Please note that all values here are machine-learned estimates of the indicated method's results, not actual calculations or measurements. Some random noise has been added.

Surrogate r2SCAN puts the minimum segregation energy (interface minus semiconductor interior, at the most favourable site) for Ag at an interstitial site in the interfacial region of TiAl (L10)/Si (111) (remark: an idealized interface) at about -1.29 eV.
We report the surrogate r2SCAN work of adhesion (energy per area to part the interface into relaxed surfaces, leaving the impurity where the energy is lower) for Pb (111) in contact with MgO (110) across an interface containing 2.7 Cl atoms per square nanometre (remark: not checked against measurements) as about 0.9 J/m^2.
Surrogate HSE06 puts the pairing energy (neutral pair from neutral constituents, positive if bound) for the (Li(i)–Vac(O)) defect complex in zircon-type ZrSiO4 at 1.8 eV.
The surrogate HSE06 prediction for the binding energy of the complex (> 0 is attractive) for neutral pair from neutral constituents of B on a lattice site adjacent to B on a lattice site in diamond-cubic Ge is about 0.2 eV.
With the surrogate HSE06 functional, the total cluster binding energy for a vacancy with two Sn and two Te on neighbouring lattice sites in diamond cubic Si (Fd-3m) (remark: all defects neutral) works out to 7.0 eV.
For Pd (001) bonded to MgO (110) with Al impurities at 1.1e15 cm⁻² in between (remark: this method failed a lab check: a work of adhesion's change between two substrates), the surrogate r2SCAN+rVV10 relaxed work of separation (cost per unit area of detaching the film, with the impurity on the more favourable face) is 2.0 J/m^2.
Method: surrogate HSE06; property: binding energy (neutral defects, energy released on pairing); structure: a nearest-neighbor Clᵢ–Scᵢ pair in rutile GeO₂; value: about 3.2 eV.
The surrogate r2SCAN value of the best-site segregation energy (interface minus semiconductor interior) for the Y3Au2 (relaxed from COD 2018283)/Si (100) interface with an extra Hf atom between lattice sites (remark: an idealized interface) is -3.3 eV.
We report the surrogate HSE06 pairing energy for neutral defects (> 0 is attractive) for the P<sub>Ge</sub>–Pt<sub>i</sub> complex in diamond-cubic germanium as about 0.7 eV.
